ML-DFT (r2SCAN) predicts that TlSb5 [Pmc2_1] has an ε∞ (r2SCAN) of 20.1.